Formula	Symmetry	Theory	Remark	Result
cubic Be₃As₂	No. 206	ML-r²SCAN+rVV10	-	estimated smallest direct band-gap energy Eg,dir 1.0 eV
Sr4Zn12B2Pd5Pt5	P-3m1	ML-DFT-r2SCAN	-	imaginary part of the interband dielectric function at 0.5 eV 87
hexagonal Pr₃Co₁₁B₄	No. 191	ML-DFT-r2SCAN	-	mean sound velocity vm 3.3 km/s
orthorhombic LiBi₃O₄I₂	No. 38	ML-r²SCAN shifted to the HSE06 gap	-	Abbe number (νd) 13
amorphous Zr48Mo20Ni13P19	-	ML-DFT-r2SCAN	a learned potential made the glass	mean number of nearest neighbours 12
amorphous hafnium-silver-germanium-tellurium (12 at.% Hf, 9 at.% Ag, 13 at.% Ge and 66 at.% Te)	-	ML-r²SCAN+rVV10	a learned potential made the glass	average distance between bonded atoms 2.78 Å
monoclinic NaZr₂IO₆	No. 14	ML-DFT-r2SCAN	-	mean sound velocity vm 3.2 km/s
monoclinic Li(N₂H₄)₂(BH₄)	No. 9	ML-DFT-r2SCAN	-	mean sound velocity vm 2.7 km/s
orthorhombic K₂Se₃	No. 36	ML-r²SCAN+rVV10	-	energy separation ΔE to the next valence band 0.13 eV
monoclinic FeP₅Ru₆W	No. 12	ML-DFT-r2SCAN	-	lowest unscreened intraband plasma energy over electric-field directions 1.9 eV
monoclinic Mg₅NpN₅	No. 12	ML-r²SCAN shifted to the HSE06 gap	-	absorption threshold for vertical transitions at α = 1 μm⁻¹ 1.5 eV
tetragonal Rh₂NbAl	No. 139	ML-DFT-r2SCAN	-	mean atomic volume 15 A^3/atom
Rb2Ge2Te5	C2/c	ML-r²SCAN+rVV10	-	magnetic moment 0.00 Bohr magnetons per atom
ZnPt2Ga	Fm-3m	ML-DFT-r2SCAN	-	λ at the reflectance dip 458 nm
trigonal Mg₅Rh₆Mn	No. 150	ML-DFT-r2SCAN	-	real part of the dielectric function at 633 nm -6
monoclinic Ga₁₆H₉NO₆	No. 7	ML-r²SCAN+rVV10	-	m*_DOS (electrons) 1.3 m_0
Zr8Rh3Cu	P4/mmm	ML-DFT-r2SCAN	-	−ε′/ε″ (633 nm) 0.1
tetragonal NaMgAl₃N₄	No. 83	ML-r²SCAN+rVV10	-	crystal binding energy relative to isolated atoms 5.0 eV atom⁻¹
film of Ag(110) (Fm3̄m) on NbB₂(101̄1) (P6/mmm)	-	ML-r²SCAN+rVV10	-	shortest nearest-neighbour distance across the interface 2.3 Å
rhombohedral La₅Al₃P₈	No. 166	ML-r²SCAN+rVV10	-	elastic anisotropy index Aᵁ 0.7
rhombohedral Sr₁₂Po₄O₃₁	No. 166	ML-DFT-r2SCAN	-	Young's modulus 110 GPa
tetragonal RbScO₂	No. 122	ML-DD-r²SCANH with spin-orbit coupling	-	offset of the lowest direct gap above the band gap computed with DD-r²SCANH 0.04 eV
orthorhombic Ca₂LaTe₂I₃	No. 36	ML-HSE06+D3	-	mean atomic volume 36 A^3/atom
orthorhombic SrMg₄Pt	No. 51	ML-DFT-r2SCAN	-	imaginary part of the interband dielectric function at 1.5 eV 16